Estimates, from a fitted model

Columns: ML-estimated Young's modulus [GPa]; ML-estimated highest zone-centre phonon frequency [THz]; ML-estimated volume per atom V₀ [Å³]
Hf2.4Zr0.6Ga1.1C1.8, 273 18 15.38
CuBS4O4, 40.4 34 16.05
Zr0.96Gd0.04O1.926, 229 22 11.56
Zr1.4Ni2In1.6, 166 7.4 17.18
AlCu2, 137 9.3 12.73
Eu2Ti4Pb6O17, 127 23 13.87
Tm3HfH8, 141 42 10.29
ZrTiNb4N4, 363 18 12.26
NdHo2NbO7, 193 25 13.46
In1.98Sc0.02O3, 174 19 12.84
Hf0.96Ta0.04C, 452 15 12.72
Sc0.6Yb1.4Si2O7, 196 32 12.23
CeMn3O5, 145 19 11.92
Ni2Ir, 299 7.6 12.08
La0.29Sr0.71Al6, 97 11 20.1
CoSn4Au, 91 5.6 21.3